Surrogate-model predictions

[estimated hybrid DFT (HSE06)] ordered Hf0.5Zr0.5O2 [Pc, #7], Zr-site Cu neighboring Hf-site Ga, compositionally ordered alloy (remark: shallow levels aren't counted): trap level E_t − E_v (−/2−) = 1.34 eV
[ML-estimated hybrid DFT (HSE06)] molybdenite (moly disulfide) [P63/mmc, #194], Mo-site Zn neighboring Mo-site Zn (remark: shallow levels aren't counted): trap level E_t − E_v (2−/3−) = 1.11 eV
[ML-predicted hybrid DFT (HSE06)] alpha-quartz silicon(IV) oxide [P3221, #154], Si-site Ba neighboring Si-site Sn (remark: shallow levels aren't counted): trap level E_t − E_v (−/2−) = 3.55 eV
[ML-hybrid DFT (HSE06)] baddeleyite (zirconium(IV) oxide), Zr-site La neighboring Zr-site Sn (remark: shallow levels aren't counted): trap level E_t − E_v (2+/+) = 0.2 eV
[ML-hybrid DFT (HSE06)] baddeleyite-type hafnium(IV) oxide, Hf-site C neighboring Hf-site Sn (remark: shallow levels aren't counted): trap level E_t − E_v (3+/2+) = 0.3 eV
[surrogate hybrid DFT (HSE06)] rutile tin(IV) oxide [P42/mnm, #136], Sn-site Cu neighboring O-site I (remark: shallow levels aren't counted): trap level E_t − E_v (2+/+) = 0.48 eV
[surrogate hybrid DFT (HSE06)] 4H-carborundum, C-site I neighboring the C self-interstitial (remark: shallow levels aren't counted): acceptor ionization energy (0/−) = 2.77 eV
[surrogate hybrid DFT (HSE06)] antiferrodistortive strontium titanium trioxide, Ti-site Re neighboring Sr-site Si (remark: shallow levels aren't counted): trap level E_t − E_v (+/0) = 3.04 eV
[estimated hybrid DFT (HSE06)] h-boron nitride, B-site Cu neighboring B-site Sn (remark: shallow levels aren't counted): trap level E_t − E_v (+/0) = 0.97 eV
[ML-predicted hybrid DFT (HSE06)] zinc monoxide, Zn-site C neighboring an O vacancy (remark: shallow levels aren't counted): trap level E_t − E_v (4+/2+) = 1.17 eV
[estimated hybrid DFT (HSE06)] carbon [Fd-3m, #227], substitutional Se neighboring the C self-interstitial (remark: shallow levels aren't counted): trap level E_t − E_v (+/0) = 1.45 eV
[estimated hybrid DFT (HSE06)] α-Al2O3 [R-3c], C on O's site next to interstitial O (remark: shallow levels aren't counted): trap level E_t − E_v (2+/+) = 3.01 eV
[ML-estimated hybrid DFT (HSE06)] beta-gallium sesquioxide, Ga-site Sn neighboring the Be interstitial (remark: shallow levels aren't counted): trap level E_t − E_v (3+/+) = 3.55 eV
[ML-predicted hybrid DFT (HSE06)] β-trisilicon tetranitride, Si-site Nb neighboring N-site Se (remark: shallow levels aren't counted): trap level E_t − E_v (2+/+) = 2.18 eV
[surrogate hybrid DFT (HSE06)] aluminium nitride, Al-site Ba neighboring Al-site Be (remark: shallow levels aren't counted): acceptor ionization energy (0/−) = 1.51 eV
[estimated hybrid DFT (HSE06)] gallium monophosphide, Ga-site Ba neighboring Ga-site Hf (remark: shallow levels aren't counted): trap level E_t − E_v (2+/+) = 0.01 eV